Estimates for ideal, clean interfaces

| Crystal | Method | Remark | Result |
|---|---|---|---|
| C2/m CuAl(10-1) on Pm-3m ScPd3(100) | ML-predicted r2SCAN+rVV10 | - | work of separation (WoS) 3.81 J m-2 |
| P4/nmm LaOCl(001) on Cmcm InPO4(001) | ML-predicted r2SCAN+rVV10 | - | work of separation (WoS) 0.51 J m-2 |
| I-43m Pd16S7(110)/P213 CoSi(110) junction | ML-predicted r2SCAN+rVV10 | - | work of separation (WoS) 3.35 J m-2 |
| Pm-3m MgAu(110)/I4/mcm Co2B(110) junction | ML-predicted r2SCAN+rVV10 | - | work of separation (WoS) 3.01 J m-2 |
| P6/mmm TiB2(10-11) on P63/mmc Dy(0001) | ML-predicted r2SCAN+rVV10 | - | work of separation (WoS) 3.38 J m-2 |
| P-3m1 CaZn2As2(0001)/Fm-3m Rb2TeCl6(111) junction | ML-predicted r2SCAN+rVV10 | - | work of separation (WoS) 0.35 J m-2 |
| P63/mmc TiSe(10-10)/P42/mnm MgF2(100) junction | ML-predicted r2SCAN+rVV10 | this method failed a lab check: work of separation | work of separation (WoS) 0.2 J m-2 |
| C2/m Sr2Ru3O10(100) on Pnma Ca3SiO(110) | ML-predicted r2SCAN+rVV10 | this method failed a lab check: work of separation | work of separation (WoS) 3.21 J m-2 |
| Pnnm FeSe2(001)/Immm Li2PdO2(001) junction | ML-predicted r2SCAN+rVV10 | - | work of separation (WoS) 0.47 J m-2 |
| Pnma Ru2Si(100)/P63mc ZnS(10-10) [4H polytype] junction | ML-predicted r2SCAN+rVV10 | this method failed a lab check: work of separation | work of separation (WoS) 1.98 J m-2 |
| Pnma Fe3C(010) on P-3m1 Sb2Te(0001) | ML-predicted r2SCAN+rVV10 | - | work of separation (WoS) 2.18 J m-2 |
| P6/mmm YSi2(11-20) on P-1 CaGe2O5(010) | ML-predicted r2SCAN+rVV10 | this method failed a lab check: work of separation | work of separation (WoS) 0.75 J m-2 |
| P63/mmc VP(10-10) on P63/mmc Dy(10-11) | ML-predicted r2SCAN+rVV10 | - | work of separation (WoS) 3.08 J m-2 |
| Rh(001) on β-gallia-type Al2O3(100) | ML-predicted r2SCAN+rVV10 | this method failed a lab check: a work of adhesion's change between two substrates | interfacial cleavage energy 0.93 J m-2 |
| P6/mmm BaAg5(0001)/Fm-3m ThSe(100) junction | ML-predicted r2SCAN+rVV10 | - | work of separation (WoS) 1.13 J m-2 |
| Fm-3m Co2FeAl(111) on Cmcm InVO4(010) | ML-predicted r2SCAN+rVV10 | this method failed a lab check: work of separation | work of separation (WoS) 1.92 J m-2 |
| P63/mmc Dy(0001)/R-3m RbYS2(0001) junction | ML-predicted r2SCAN+rVV10 | this method failed a lab check: work of separation | work of separation (WoS) 0.65 J m-2 |
| Pnma Li3PO4(100)/P-3m1 Ho2O2Se(01-11) junction | ML-predicted r2SCAN+rVV10 | - | work of separation (WoS) 0.7 J m-2 |
| Fm-3m LaBi(100)/R-3m PtTe(0001) junction | ML-predicted r2SCAN+rVV10 | - | work of separation (WoS) 0.79 J m-2 |
| I41/amd Zr9S2(001)/I-42m V3S(110) junction | ML-predicted r2SCAN+rVV10 | - | work of separation (WoS) 3.31 J m-2 |
| P42/mnm V8N(100) on P63/mmc TaS2(0001) | ML-predicted r2SCAN+rVV10 | - | work of separation (WoS) 3.23 J m-2 |
| Pd(111) on TaN-ended Ta2N(10−11) | ML-predicted r2SCAN+rVV10 | this method has passed no lab check, and failed one on pairs that react | interfacial cleavage energy 3.74 J m-2 |
| P4/mmm MnPt(001)/Fm-3m NbC(100) junction | ML-predicted r2SCAN+rVV10 | - | work of separation (WoS) 2.98 J m-2 |
| P63/mmc Hf(10-10) on Im-3m Ta(100) | ML-predicted r2SCAN+rVV10 | - | work of separation (WoS) 4.22 J m-2 |
| P63mc GaN(0001)A on Pbcn AlTaO4(010) | ML-predicted r2SCAN+rVV10 | - | work of separation (WoS) 1.44 J m-2 |
| I41/amd Sn(101)/P63/mmc Hf(10-10) junction | ML-predicted r2SCAN+rVV10 | - | work of separation (WoS) 2.89 J m-2 |
| Pnma HfSi(110)/R-3m RbLaSe2(10-14) junction | ML-predicted r2SCAN+rVV10 | this method failed a lab check: work of separation | work of separation (WoS) 0.88 J m-2 |
| P63/mmc Ti2AlN(0001) on Pnma YF3(010) | ML-predicted r2SCAN+rVV10 | this method failed a lab check: work of separation | work of separation (WoS) 0.97 J m-2 |
| C2/c LaNbO4(22-1) on P-3m1 AgScSe2(10-10) | ML-predicted r2SCAN+rVV10 | - | work of separation (WoS) 1.06 J m-2 |
| R-3m GeSb2Te4(0001)/P-3m1 MgI2(0001) junction | ML-predicted r2SCAN+rVV10 | - | work of separation (WoS) 0.23 J m-2 |
| I4/mcm Pt3Ge(112)/I4/m Zr5Te4(100) junction | ML-predicted r2SCAN+rVV10 | - | work of separation (WoS) 2.03 J m-2 |
| P63/mmc WSe2(0001) on R3c Ag3AsSe3(11-20) | ML-predicted r2SCAN+rVV10 | - | work of separation (WoS) 0.28 J m-2 |